Machine-learning estimates, not calculations

We ran ML-predicted r²SCAN+rVV10 on P-3m1 SiTe2(10-10) on Pnma Ir2Si(100) and found that its work of interfacial separation is 2.72 J/m².

When the bcc Cr(100)/cubic Pd<sub>13</sub>Te<sub>3</sub>(100) interface is calculated with ML-predicted r²SCAN+rVV10, the work of interfacial separation is 3.54 J/m².

When the cubic InP(110)/rhombohedral Al<sub>4</sub>C<sub>3</sub>(0001) interface is calculated with ML-predicted r²SCAN+rVV10, the work of interfacial separation is 0.52 J/m².

We ran ML-predicted r²SCAN+rVV10 on the cubic ZrC(100)/hexagonal CrSb(10-10) interface and found that its work of interfacial separation is 1.98 J/m².

When the L10 MnPt(110)/β-BaB<sub>2</sub>O<sub>4</sub>(11-20) interface is calculated with ML-predicted r²SCAN+rVV10 (remark: this method failed a lab check: work of separation), the work of interfacial separation is 0.86 J/m².

When the monoclinic Pt<sub>3</sub>Si(11-1)/tetragonal HfO<sub>2</sub>(101) interface is calculated with ML-predicted r²SCAN+rVV10 (remark: this method failed a lab check: work of separation), the work of interfacial separation is 1.15 J/m².

When the cubic ScPt(111)/cubic Ca(100) interface is calculated with ML-predicted r²SCAN+rVV10, the work of interfacial separation is 2.44 J/m².

We ran ML-predicted r²SCAN+rVV10 on the WB(110) (α-MoB structure)/Al(001) interface (remark: this method has passed no lab check, and failed one on pairs that react) and found that its work of separation (WoS) is 2.87 J/m².

We ran ML-predicted r²SCAN+rVV10 on the tetragonal Nb<sub>3</sub>B<sub>2</sub>(110)/TiO<sub>2</sub>(110) [P4<sub>2</sub>/mnm] interface (remark: this method failed a lab check: work of separation) and found that its work of interfacial separation is 2.93 J/m².

We ran ML-predicted r²SCAN+rVV10 on the δ-NbN(100)/tetragonal Fe<sub>2</sub>B(211) interface and found that its work of interfacial separation is 2.58 J/m².

We ran ML-predicted r²SCAN+rVV10 on the hexagonal YGa<sub>2</sub>(10-11)/tetragonal Sn(110) interface and found that its work of interfacial separation is 1.48 J/m².

When the tetragonal TaO<sub>2</sub>(101)/hexagonal MoN(10-11) interface is calculated with ML-predicted r²SCAN+rVV10, the work of interfacial separation is 2.94 J/m².

When Bi(0001) on BaO-ended BaSnO3(001) (cubic perovskite structure) is calculated with ML-predicted r²SCAN+rVV10 (remark: this method failed a lab check: a work of adhesion's change between two substrates), the work of separation (WoS) is 0.36 J/m².

We ran ML-predicted r²SCAN+rVV10 on CoAl(110) on SiO2(0001) (quartz structure) (remark: this method failed a lab check: a work of adhesion's change between two substrates) and found that its work of separation (WoS) is 0.24 J/m².

We ran ML-predicted r²SCAN+rVV10 on the hexagonal NiSb(10-10)/aragonite-type LaBO<sub>3</sub>(101) interface (remark: this method failed a lab check: work of separation) and found that its work of interfacial separation is 0.35 J/m².

We ran ML-predicted r²SCAN+rVV10 on CoAl(110) on WC-ended W2C(110) (ζ-Fe2N structure) (remark: this method has passed no lab check, and failed one on pairs that react) and found that its work of separation (WoS) is 3.8 J/m².